ML estimates for possibly hypothetical materials (not first-principles results):

FrNb(PO4)2 (space group P-1) | ML-HSE06 | estimated band gap 4.51 eV
PbHg16Zn15Se32 (space group I-4m2) | ML-HSEsol | estimated band gap 0.65 eV